| Compound | Symmetry | Theory | Hole mass [m_e] |
|---|---|---|---|
| RbRaYWO6 | F-43m | ML-r2SCAN | 2.7 |
| Y2In2TeS7 | R-3m, No. 166 | ML-r²SCAN+rVV10 | 1.4 |
| BaSrMgWO6 | F-43m | ML-r2SCAN | 2.1 |
| Cr2Ge2O7 | P2_1/c, No. 14 | ML-r2SCAN | 8 |
| AgCu(SO4)2 | R-3, No. 148 | ML-r2SCAN | 4 |
| C6H16Cl4N2Pb | P2_1/c, No. 14 | ML-r²SCAN+rVV10 | 0.6 |
| Ca2InIrO6 | C2/m, No. 12 | ML-r2SCAN | 5 |
| SrLu2As2O9 | P-1, No. 2 | ML-r2SCAN | 9 |
| IrF(Se2F5)(SeF3) | Cc, No. 9 | ML-r²SCAN+rVV10 | 12 |
| PbBiO2(NO3) | P31m, No. 157 | ML-r2SCAN | 2.1 |
| Ca5SeS4 | I4/mmm, No. 139 | ML-r2SCAN | 0.9 |
| Ca2Bi10O17 | P1 | ML-r²SCAN+rVV10 | 6 |